Estimated by a model fitted to DFT

## film of P6₃/mmc Ti₂GaN(10-11) on P6/mmm SrPd₅(0001)
ML-estimated r2SCAN+rVV10 results
work of separation: 3.9 J/m²

## Pnnm PtGe2(010) on P21/m ZrTe3(001)
ML-estimated r2SCAN+rVV10 results
work of separation: 0.8 J/m²

## film of Cmcm titanium disilicide (010) on P4/nmm Ba₂OTe(001)
ML-estimated r2SCAN+rVV10 results
remark: this method failed a lab check: work of separation
work of separation: 0.9 J/m²

## film of P4/mmm NbIr(101) on P6₃/mmc Zr₂InN(0001)
ML-estimated r2SCAN+rVV10 results
work of separation: 4.7 J/m²

## interface between iridium(001) and tungsten disilicide (001)
ML-estimated r2SCAN+rVV10 results
remark: this method has passed no lab check, and failed one on pairs that react
work of separation: 5.4 J/m²

## film of Fm-3m lead(111) on P6/mmm zirconium diboride (10-11)
ML-estimated r2SCAN+rVV10 results
work of separation: 1.7 J/m²

## film of Fd-3m NdPt₂(100) on I4/mmm TiGa₃(101)
ML-estimated r2SCAN+rVV10 results
work of separation: 3.2 J/m²

## Im-3m Mo(110) on Pm-3m HoTl(111)
ML-estimated r2SCAN+rVV10 results
work of separation: 3 J/m²

## film of Fm-3m indium monotelluride (111) on I-42d copper aluminum disulfide (110)
ML-estimated r2SCAN+rVV10 results
remark: this method failed a lab check: work of separation
work of separation: 0.6 J/m²

## film of Fm-3m cadmium oxide (100) on R-3m cadmium chloride (0001)
ML-estimated r2SCAN+rVV10 results
work of separation: 0.4 J/m²

## I4/mmm HfH2(101) on I4/mmm In(101)
ML-estimated r2SCAN+rVV10 results
work of separation: 1.9 J/m²

## Fd-3m ZrMo2(111) on P63/mmc Nb4AlC3(0001)
ML-estimated r2SCAN+rVV10 results
work of separation: 5.6 J/m²

## film of I4/m Zr₅Te₄(100) on Pm-3m TiRu(110)
ML-estimated r2SCAN+rVV10 results
work of separation: 1.9 J/m²

## Fm-3m Ir(100) on P63/mmc K3Sb(0001)
ML-estimated r2SCAN+rVV10 results
remark: this method failed a lab check: work of separation
work of separation: 1.7 J/m²

## film of Fm-3m iridium(100) on P6₃/mcm Sc₅Si₃(10-10)
ML-estimated r2SCAN+rVV10 results
work of separation: 5.6 J/m²

## interface between gold(001) and BaO-terminated barium zirconate (001)
ML-estimated r2SCAN+rVV10 results
remark: this method failed a lab check: a work of adhesion's change between two substrates
work of separation: 0.8 J/m²